Surrogate-model predictions

ML-HSE06 predicts that Be on C's site next to P on C's site in 4H-SiC (P63mc) has a pairing energy for (Be(C)–P(C))^× from Be(C)′ + P(C)^• (positive means attraction) of 0.69 eV. surrogate HSE06 gives the Cu-Al pair (Cu(i)–Al(Sc)) in cubic Sc2O3 (Ia-3) a pairing energy for neutral defects (positive means attraction) of 0.68 eV.